At the ML-DFT-r2SCAN level, HfSb (Cm, #8) shows an E_form of -0.6 eV atom⁻¹.